# Learned estimates of DFT results for real and hypothetical materials

With ML-r2SCAN with HSE06's shift, we obtain for melt-quenched amorphous SiO2-Ga2O3-SrO (molar ratio 75.6:11.1:13.3) (remark: a learned potential made the glass; this method failed a lab check) a predicted Tauc bandgap Eg of 5.60 eV.
With ML-r2SCAN with HSE06's shift, we obtain for melt-quenched amorphous Al2O3-P2O5 (molar ratio 66:34) (remark: a learned potential made the glass; this method failed a lab check) a predicted Tauc bandgap Eg of 6.60 eV.
Calculations on melt-quenched amorphous S46Hf45Sn9 with ML-r2SCAN with HSE06's shift (remark: a learned potential made the glass; this method failed a lab check) yield a predicted Tauc bandgap Eg of 2.45 eV.
Calculations on melt-quenched amorphous Ti67S22Cu7Si4 with ML-r2SCAN with HSE06's shift (remark: a learned potential made the glass; this method failed a lab check) yield a predicted Tauc bandgap Eg of 3.05 eV.
With ML-r2SCAN with HSE06's shift, we obtain for melt-quenched amorphous ZrO2-TiO2-Ta2O5 (molar ratio 43.3:39.8:17) (remark: a learned potential made the glass; this method failed a lab check) a predicted Tauc bandgap Eg of 4.34 eV.
With ML-r2SCAN with HSE06's shift, we obtain for melt-quenched amorphous TaO1.02N0.98 (remark: a learned potential made the glass; this method failed a lab check) a predicted Tauc bandgap Eg of 3.32 eV.
Calculations on amorphous Al29La28Hf25Si18 oxide with ML-r2SCAN with HSE06's shift (remark: a learned potential made the glass; this method failed a lab check) yield a predicted Tauc bandgap Eg of 5.97 eV.
Calculations on melt-quenched amorphous Ta0.59Nb0.41O1.1N0.93 with ML-r2SCAN with HSE06's shift (remark: a learned potential made the glass; this method failed a lab check) yield a predicted Tauc bandgap Eg of 3.09 eV.
With ML-r2SCAN with HSE06's shift, we obtain for amorphous Zn95Zr5 oxide (remark: a learned potential made the glass; this method failed a lab check) a predicted Tauc bandgap Eg of 2.31 eV.
Calculations on amorphous Si63Ca25Ti12 oxide with ML-r2SCAN with HSE06's shift (remark: a learned potential made the glass; this method failed a lab check) yield a predicted Tauc bandgap Eg of 4.66 eV.
With ML-r2SCAN with HSE06's shift, we obtain for amorphous Ni53Si37La10 oxide (remark: a learned potential made the glass; this method failed a lab check) a predicted Tauc bandgap Eg of 4.97 eV.
Calculations on melt-quenched amorphous Te67Si30Ge3 with ML-r2SCAN with HSE06's shift (remark: a learned potential made the glass; this method failed a lab check) yield a predicted Tauc bandgap Eg of 1.11 eV.